ML-r2SCAN+rVV10 predicts that a stack of two Na₂MoSe₄ monolayers (remark: this method failed a lab check) has a work of separation of 0.252 J/m2. ML-r2SCAN+rVV10 predicts that a stack of two Ge₂NiBr₂ monolayers (remark: this method failed a lab check) has a work of separation of 0.264 J/m2. ML-r2SCAN+rVV10 gives a stack of two AsI₃ monolayers (remark: this method failed a lab check) a work of separation of 0.209 J/m2. ML-r2SCAN+rVV10 predicts that a stack of two TaPd₂Te₃ monolayers (remark: this method failed a lab check) has a work of separation of 0.367 J/m2. ML-r2SCAN+rVV10 gives a stack of two LiInBr₄O₁₂ monolayers (remark: this method failed a lab check) a work of separation of 0.510 J/m2. ML-r2SCAN+rVV10 predicts that a stack of two HgAsSe₃ monolayers (remark: this method failed a lab check) has a work of separation of 0.293 J/m2. ML-r2SCAN+rVV10 predicts that a stack of two AlCdTe₃ monolayers (remark: this method failed a lab check) has a work of separation of 0.271 J/m2. ML-r2SCAN+rVV10 predicts that a stack of two La₂AsI₂ monolayers (remark: this method failed a lab check) has a work of separation of 0.205 J/m2. ML-r2SCAN+rVV10 predicts that a stack of two Sr₂CoO₂Br₂ monolayers (remark: this method failed a lab check) has a work of separation of 0.334 J/m2. ML-r2SCAN+rVV10 gives a stack of two BiPSe₃ monolayers (remark: this method failed a lab check) a work of separation of 0.273 J/m2. ML-r2SCAN+rVV10 gives bilayer Sn5S2I6 (remark: this method failed a lab check) a work of separation of 0.233 J/m2. ML-r2SCAN+rVV10 gives a stack of two Be₂In₂S₅ monolayers (remark: this method failed a lab check) a work of separation of 0.409 J/m2.